Estimated by a model fitted to DFT

Q: What does estimated r2SCAN+rVV10 give for CaTiO3(010) (Pnma) covered by YGe(001) (Cmcm) (remark: this method failed a lab check: work of separation)?
A: The work of separation is 1.75 J/m².

Q: What does estimated r2SCAN+rVV10 give for SrGa4(101) (I4/mmm) covered by NbIr(100) (P4/mmm)?
A: The work of separation is 3.46 J/m².

Q: What does estimated r2SCAN+rVV10 give for ZnGeP2(101) (I-42d) covered by AlAs(110) (F-43m)?
A: The work of separation is 1.03 J/m².

Q: What does estimated r2SCAN+rVV10 give for BaMoO4(112) (I41/a) covered by Ir3Si(110) (I4/mcm) (remark: this method failed a lab check: work of separation)?
A: The work of separation is 1.23 J/m².

Task: estimate the estimated r2SCAN+rVV10 result for Sr3BiN(110) (Pm-3m) covered by RbI(110) (Fm-3m).
Answer: work of separation 0.57 J/m²

Task: estimate the estimated r2SCAN+rVV10 result for Ba(110) on top of spinel-type MgAl2O4(001) (remark: this method failed a lab check: a work of adhesion's change between two substrates).
Answer: work of separation 0.5 J/m²

Task: estimate the estimated r2SCAN+rVV10 result for LaRh2(110) (Fd-3m) covered by NdZn(110) (Pm-3m).
Answer: work of separation 3.11 J/m²

Task: estimate the estimated r2SCAN+rVV10 result for GaN(11-20) (P63mc) covered by Pa(110) (I4/mmm) (remark: this method failed a lab check: work of separation).
Answer: work of separation 3.59 J/m²

Task: estimate the estimated r2SCAN+rVV10 result for Fm-3m Co2FeGa(111) on I4/mcm Ni2B(110).
Answer: work of separation 6.11 J/m²

Task: estimate the estimated r2SCAN+rVV10 result for CuGaS2(110) (I-42d) covered by Mg2Si(110) (Fm-3m).
Answer: work of separation 0.99 J/m²

Task: estimate the estimated r2SCAN+rVV10 result for Cmcm ZrGe2(001) on R-3m Bi3Se4(0001).
Answer: work of separation 0.94 J/m²

Q: What does estimated r2SCAN+rVV10 give for MgAl2O4(100) (Fd-3m) covered by ZnSnAs2(100) (I-42d)?
A: The work of separation is 1.48 J/m².

Q: What does estimated r2SCAN+rVV10 give for P63mc InN(0001)A on P-62m CaAgP(0001)?
A: The work of separation is 2.04 J/m².

Q: What does estimated r2SCAN+rVV10 give for HfB2(10-11) (P6/mmm) covered by NbN(100) (Fm-3m)?
A: The work of separation is 3.01 J/m².

Q: What does estimated r2SCAN+rVV10 give for Na(100) (Im-3m) covered by Ti5Si4(001) (P41212)?
A: The work of separation is 1.23 J/m².

Q: What does estimated r2SCAN+rVV10 give for In(001) (I4/mmm) covered by TiN(100) (Fm-3m)?
A: The work of separation is 0.9 J/m².

Task: estimate the estimated r2SCAN+rVV10 result for P213 CoSi(100) on Pm-3m HfRu(100).
Answer: work of separation 4.57 J/m²

Q: What does estimated r2SCAN+rVV10 give for I4/mmm Pa(110) on Pm-3m ScRh3(111)?
A: The work of separation is 4.97 J/m².

Task: estimate the estimated r2SCAN+rVV10 result for P4/nmm ZrS(001) on R-3m BaSiF6(10-10) (remark: this method failed a lab check: work of separation).
Answer: work of separation 0.43 J/m²

Q: What does estimated r2SCAN+rVV10 give for SrZnO2(001) (Pnma) covered by Sr3P2O8(01-12) (R-3m)?
A: The work of separation is 0.82 J/m².

Task: estimate the estimated r2SCAN+rVV10 result for Ca(001) on top of γ-LiAlO2-type LiAlO2(100) (remark: this method failed a lab check: a work of adhesion's change between two substrates).
Answer: work of separation 0.49 J/m²

Task: estimate the estimated r2SCAN+rVV10 result for Ti3InN(100) (Pm-3m) covered by Pd4S(110) (P-421c).
Answer: work of separation 3.96 J/m²

Task: estimate the estimated r2SCAN+rVV10 result for NiMnSb(111) (F-43m) covered by SmRh(111) (Pm-3m).
Answer: work of separation 3.29 J/m²

Task: estimate the estimated r2SCAN+rVV10 result for Co2Si(101) (Pnma) covered by RuAl(111) (Pm-3m).
Answer: work of separation 4.86 J/m²